Estimates, from a fitted model

For each compound: ML-estimated formation enthalpy [eV/atom]; ML-estimated bulk modulus [gigapascals]; ML-estimated shear modulus [GPa]
Sc15Si4 = -0.55 73 43
H2 O2 Sr1 = -2.0 31.8 20
As2 O7 Ti2 = -2.4 46.4 32
GeS0.26Se0.74 = -0.30 37.4 21
potassium yttrium oxide KYO2 = -3.1 85 55
Pb2SF2 = -1.6 46.5 22
nickel selenide Ni17Se18 = -0.39 97 33
Cl1 F8 Ir2 K1 O2 = -1.6 22.7 11